# Output of a DFT surrogate for possibly hypothetical materials

ML-DFT-r2SCAN gives HfN on Si(001) an interface energy of 1.36 J/m².
ML-DFT-r2SCAN predicts that monoclinic CaPdTi2O7 [C2] has a hole mass of 3.07 m_e.
ML-DFT-r2SCAN gives a (0001)-oriented rhombohedral LaCeNi8Pt8 surface [R-3m] a work function of 3.54 eV.
ML-DFT-HSE06 gives Mg-site Nd in cubic MgSe [Fm-3m] (remark: further charges may be stable; 4f levels left out) a transition level above valence band (+1/0) of 2.59 eV.
an ML model of a learned potential gives amorphous As53Y47 oxynitride with 32% N a density of 4.80 g/cm³.
ML-DFT-r2SCAN gives Si29.2Sr5.6Ta2.6O47N15.7 glass (remark: a learned potential made the glass) a static dielectric constant of 7.33.
ML-r2SCAN+rVV10 with HSE06 band edges predicts that cubic CaS (100) covered by cubic SrSe (100), fit 2 has a valence offset (film less substrate) of 0.48 eV.
ML-DFT-r2SCAN gives hexagonal Cu2RhSi [P63/mmc] an estimated band gap of 0.00 eV.
ML-DFT-r2SCAN predicts that Mg4Ta2WO12 [R-3] has an electronic permittivity of 4.40.
ML-DFT-r2SCAN gives tin barium oxide glass (Sn0.52Ba0.48O1.52) (remark: a learned potential made the glass) a static dielectric constant of 13.8.
ML-DFT-r2SCAN predicts that S-As-Se glass (35 at.% As and 22 at.% Se, balance S) (remark: a learned potential made the glass) has a static dielectric constant of 9.1.
ML-r2SCAN+rVV10 gives a C15 MgCu2 (111)/cubic YN (100) junction (remark: this method failed a lab check) a work of separation of 1.59 J/m².